Output of a DFT surrogate for known or invented materials (not calculations)

## Sc5Pb3 on β-Ga2O3(100)
ML-r2SCAN with HSE06 band edges results
remark: this method failed a lab check
ΦBn: 0.00 eV

## AlGaN₂ (0001)–NbPtSi interface
ML-r2SCAN with HSE06 band edges results
remark: this method failed a lab check
ΦBn: 1.70 eV